Rough figures, taken from calculations and perturbed at random

## monoclinic HfO2, carbon on the oxygen site paired with a Cu_i interstitial
approximate HSE06 results
remark: C_O–Cu_i(+5) may not be converged; the host may rearrange around C_O–Cu_i(+4); a level of C_O–Cu_i may be missing
transition level for +5/+4 relative to the VBM: 2.83 eV